formula; symmetry; case; functional; remark; result
MgCrGe4; #140; -; ML-r²SCAN; -; bulk modulus K 68 GPa
amorphous Ge22Ga8S70; -; -; an ML model of a learned potential; -; mass density (ρ) 2.51 g/cm3
Pnma CuSbS2(001) on P4/nmm BaHfN2(001); -; -; ML-r²SCAN+rVV10; this method failed a lab check; ideal work of separation 0.89 J/m²
amorphous SiO2–HfO2 dielectric stack incorporating a layer of Ga–Lu–O with cation fractions of 50% Ga and 50% Lu; -; -; ML-r²SCAN; "a learned potential made the glass; this method failed a lab check; the HfO2 is largely crystalline"; Vt shift -0.078 V
interface of MgS0.625Se0.375 with ZnSe, (110) orientation, at the in-plane lattice constant of Ge; -; -; ML-HSE06 with spin–orbit coupling; this method failed a lab check; hole barrier from MgS0.625Se0.375 into ZnSe -1.13 eV
CdSe(0001)–Y3Au2 interface; -; -; ML-r²SCAN; -; interface energy per unit area -1.80 J/m²
InAlP2(001)–Rh2P interface; -; -; ML-r²SCAN with HSE06 band edges; this method failed a lab check; φBn 1.11 eV
La3CuN; #127; -; ML-PBEsol; -; bulk modulus K 71 GPa
Al3Te5; #14; aluminum-on-tellurium antisite defect; ML-HSE06; further charges may be stable; (+/0) CTL above the VBM 0.86 eV
K2Sn3I8; #12; -; ML-r²SCAN+rVV10; -; mh* 2.22 m0
Ba2CrVO6; #194; -; ML-r²SCAN+U; -; mh* 6.3 m0
NaCa2YO4; I-42m; temperature: 300; ML-r²SCAN; -; r2SCAN-BTE orientationally averaged lattice thermal conductivity at 300 K in the isotopically pure limit 11.0 W/m·K
SrCN2; #166; substitutional magnesium on the strontium site, in the growth that favours it most; ML-r²SCAN with HSE06 band edges; further charges may be stable; defect formation energy at mid-gap 1.21 eV
Ba0.5Ca0.5HfO3/BiScO3 on BaHf0.25Ti0.75O3(001); -; -; an ML model of a dielectric-dependent hybrid with spin–orbit coupling; this method failed a lab check; electron barrier from Ba0.5Ca0.5HfO3 into BiScO3 -1.19 eV
Si(110)–ZrNi3 interface, with Ge segregated at the interface; -; -; ML-r²SCAN; -; interface energy per unit area 0.24 J/m²
film of Pt(111) [Fm-3m] on LuNbO4(110) [C2/c]; -; -; ML-r²SCAN+rVV10 with HSE06 band edges; this method failed a lab check; φBn 2.77 eV
SiTeSe; #137; -; ML-r²SCAN+rVV10; -; mh* 0.85 m0
Y2Ta12Mn9Si2Ru4 (10-10); #157; -; ML-r²SCAN; -; specific surface energy 2.48 J/m²
amorphous 53.8B2O3–32.3SiO2–13.8ZnO (mol%); -; -; ML-r²SCAN+rVV10; a learned potential made the glass; formation energy relative to the pure elements -2.56 eV per atom
ZnTiWO6 (010); #60; -; ML-r²SCAN; -; valence band maximum below the vacuum level 7.71 eV
Mg3Fe4P6Ru8; #25; -; ML-r²SCAN; -; mean linear CTE at 300 K 9.3 ppm/°C
monolayer BiOBr on ZrC(100); -; -; ML-r²SCAN+rVV10; -; work per unit area to rigidly separate the interface 0.38 J/m²
a-B74C26 (ρ = 2.529 g/cm³); -; -; ML-r²SCAN+rVV10; a learned potential made the glass; Young's modulus (Y) 402 GPa
YScSe3; #62; -; ML-r²SCAN; -; elastic shear modulus 31.8 GPa